{"compound": "Li₂CN₂(101)/ZrSe₂(0001)", "method": "ML-r2SCAN+rVV10 with HSE06 band edges", "band offset CBM(Li₂CN₂) − CBM(ZrSe₂) [eV]": 4.02}
{"compound": "TbPO₄(110)/CaCN₂(011̄2)", "method": "ML-r2SCAN+rVV10 with HSE06 band edges", "remark": "4f levels left out", "band offset CBM(TbPO₄) − CBM(CaCN₂) [eV]": 0.73}